Estimated by a model fitted to DFT

monoclinic HfO2, W substituting for Hf adjacent to Mo substituting for Hf / surrogate HSE06 / binding energy (positive if they attract) (Fermi level at mid-gap): -0.01 eV
C (Fd-3m), +2 state of interstitially diffusing Ag, diamond-cubic / surrogate r2SCAN / migration barrier: 2.09 eV
wurtzite ZnO (P63mc), O vacancy next to an extra, interstitial F atom / surrogate HSE06 / binding energy for all-neutral constituents: 2.14 eV
alpha-GaN, F_i interstitial paired with a Mn_i interstitial / ML-predicted HSE06 / stabilization energy of the pair in F_i(-1) + Mn_i(+1) → F_i–Mn_i(0): 1.04 eV
La2O3 (P-3m1), Zr interstitial in the +4 charge state, hexagonal / surrogate HSE06 / hopping barrier for long-range diffusion: 1.63 eV
wurtzite AlN (P63mc), carbon on the nitrogen site paired with molybdenum in place of one aluminum atom / surrogate HSE06 (remark: shallow levels aren't counted) / thermodynamic 0/-1 level above the valence band: 4.35 eV
diamond cubic Si (Fd-3m), B on Si's site next to interstitial N / surrogate HSE06 / charge-conserving binding energy for B_Si(-1) + N_i(+1) → B_Si–N_i(0): 1.24 eV
sapphire (Al2O3), Li replacing an Al atom next to interstitial F / ML-predicted HSE06 / complex binding energy for total charge 0: 1.59 eV